Formula, Space group, Method, Remark, Result
LiSm2SbO6, P21/c, ML-DFT-HSE06, 4f levels left out, predicted least direct gap 6.02 eV
intermetallic Ba2SrAg6, P6/mmm, ML-DFT-r2SCAN, -, states at the Fermi level 0.355 per eV per atom